Learned estimates of DFT results:

| Crystal | Symmetry | Method | Result |
|---|---|---|---|
| R-3m AgScO2 (0001)/Fm-3m CaF2 (111) | - | ML-r2SCAN+rVV10 with HSE06 band edges | band offset VBM(AgScO2) − VBM(CaF2) 5.48 eV |
| triclinic LaRu2IrGe2 (lanthanum ruthenium iridium germanide) | P-1, no. 2 | ML-r2SCAN | shear modulus G 67 GPa |